All results below come from a machine-learned surrogate that estimates what the named method would give; none is a calculation or measurement. Some random noise has been added.

For a Fe–S defect pair (Fe$_{Ge}$–S$_{Si}$) in zinc blende Si$_{0.5}$Ge$_{0.5}$ (ordered arrangement of the alloy atoms), the binding energy (neutral pair from neutral constituents, positive means attraction) at the surrogate hybrid DFT (HSE06) level of theory is about 1.9 eV.
For Re(0001) on Mo₂N(001) (anti-anatase structure) with an amount of B equivalent to 0.87 ML where the two meet (remark: this method has passed no lab check, and failed one on pairs that react), the relaxed work of separation (cost per unit area of detaching the film, with the impurity on the more favourable face) expected from surrogate r2SCAN+rVV10 is about 4.2 J m⁻².
We report the surrogate hybrid DFT (HSE06) pairing energy (isolated defects minus complex) for neutral defects for interstitial Zr complexed with Ga incorporated on the Al sublattice in rhombohedral LaAlO3 (#167) as 0.77 eV.
According to surrogate DFT (r2SCAN), the dopant segregation energy for an interface between CaSi (CrB type) and SiGe(100) containing P occupying one Si site (remark: an idealized interface) equals -1.8 eV.
Here the film-substrate work of separation (including relaxation, with the impurity remaining on the surface where it is more stable) for Cu(111)/IrO₂(101) (rutile structure) with Mn at 0.56 monolayer coverage between film and substrate (remark: not checked against measurements) is given by surrogate DFT (r2SCAN) as 3.2 J m⁻².
Question: For interstitial Pt where Sc meets Si(100) (remark: an idealized interface), what is the segregation energy (dopant energy at the best interface site minus that inside the semiconductor) in surrogate DFT (r2SCAN)? Answer: about -3.70 eV.
The relaxed film-substrate work of separation obtained with surrogate DFT (r2SCAN) for Nb(110) on B-terminated Ta₂B(001) (CuAl2 structure) with 1.2e15 atoms/cm² of Cl trapped beneath the film (remark: not checked against measurements) is 0.2 J m⁻².
Entry for the vacancy-centred As3ZnV cluster in diamond-cubic Ge (No. 227): surrogate hybrid DFT (HSE06) total binding energy (fully separated minus clustered, neutral charge states throughout) = about 5.5 eV.
For the Na_i defect at the Ge(100) face beneath a layer of V₃Ir (remark: an idealized interface), we find the surrogate DFT (r2SCAN) bulk-to-interface transfer energy (dopant energy at the best interface site minus that in the semiconductor) to be -1.4 eV.
We report the surrogate hybrid DFT (HSE06) pairing energy (isolated defects minus complex) for neutral defects for a Cr–Fe defect pair (Cr_Ge–Fe_i) in zinc-blende Si0.5Ge0.5 (F-43m, modeled as an ordered alloy) as about 2.5 eV.
System: a pair made of a Cu dopant on a Mo site and a Fe interstitial in 2H-molybdenum(IV) sulfide (#194); functional: surrogate hybrid DFT (HSE06); complex binding energy for neutral pair from neutral constituents (positive means attraction): about 3.17 eV.
According to surrogate r2SCAN+rVV10, the interfacial work of separation (both surfaces relaxed, impurity retained by the one that binds it more strongly) for a film of Mo(110) on HfO₂(001) (tetragonal zirconia structure) with O impurities at 4.7e14 cm⁻² at the interface (remark: this method failed a lab check: a work of adhesion's change between two substrates) equals 2.4 J m⁻².
